Estimates for ideal, clean interfaces

ML-predicted r2SCAN+rVV10 gives P41212 TeO2(101) on P-31m Li2ZrF6(10-10) a W_sep of 0.44 J/m2.

ML-predicted r2SCAN+rVV10 predicts that monoclinic LaNbO4(010) covered by orthorhombic Ag3Sn(001) (remark: this method failed a lab check: work of separation) has a W_sep of 0.5 J/m2.

ML-predicted r2SCAN+rVV10 predicts that I4/mmm TiAl3(101) on Fm-3m KI(110) (remark: this method failed a lab check: work of separation) has a W_sep of 0.47 J/m2.

ML-predicted r2SCAN+rVV10 predicts that orthorhombic OsP2(010) covered by cubic DyH2(110) (remark: this method failed a lab check: work of separation) has a W_sep of 2.13 J/m2.